Machine-learning estimates for possibly hypothetical materials (not simulated directly):

| Formula | Symmetry | Theory | vt [km/s] |
|---|---|---|---|
| MoRe₃C₂ | P6̄m2, hexagonal | ML-r²SCAN | 3.90 |